a (0001)-oriented Sc8CP3Se3 surface [R-3m] was studied in ML-DFT (LDA), where its surface energy γ equals 1.25 J m-2. Within ML-DFT-r2SCAN, a (10-1)-oriented In7Ru(BF4)8 surface [P1] is found to have a surface energy γ of 0.10 J m-2. The (01-18) surface of Li5Hf3Se8 [R-3m] was studied in ML-r2SCAN+rVV10, where its surface energy γ equals 0.58 J m-2. Within ML-DFT-r2SCAN, a (110)-oriented Ca3Te4Se2 surface [P4/mmm] is found to have a surface energy γ of 0.27 J m-2.